Estimates, from a fitted model

# ML-estimated band gap E_g [electronvolts]; ML-estimated thermal conductivity κ [W/(m K)]; ML-estimated melting point [K]; ML-estimated bulk modulus [gigapascals]; ML-estimated Young's modulus [GPa]
lutetium aluminum gallium sulfide Lu5Al0.8Ga0.2S9, 2.98, 1.84, 1760, 77, 87
silver barium tin sulfide Ag4.01Ba6Sn2.99S16, 2.21, 0.67, 1310, 46.2, 56
Sr3Si3Ag6Pd2S16, 1.94, 0.477, 1183, 46.3, 48.2
PbIrRbO3F, 1.22, 1.08, 1100, 52, 61
CuBaSO, 1.51, 1.72, 1336, 58, 69
thallium calcium thulium iodide TlCa0.98Tm0.02I3, 3.65, 0.408, 810, 15.1, 20.7
Ir3Al0.5GeS6.65Se0.35, 1.30, 3.58, 1488, 109, 123
Pr3IrSe0.35O6.65, 2.26, 1.72, 2057, 134, 134
SnSe0.06S0.94, 1.10, 1.16, 1046, 34.6, 48.2
barium mercury telluride Ba0.96Hg0.04Te, 3.01, 2.43, 1854, 32.5, 44.5
K0.2Rb0.8I, 5.65, 1.33, 864, 11.4, 13.5
Ce5As2S9Cl3, 2.27, 0.99, 1422, 50.1, 62
Cs6Na3Tb3SeCl22, 4.48, 0.478, 921, 18.2, 24.3
GdBBi2O8, 2.19, 3.16, 1345, 125, 117
Te0.6Pd0.4O2, 1.73, 5.1, 1094, 68, 100
Rb2MnSe7.92S0.08, 1.63, 0.61, 745, 16.5, 21.2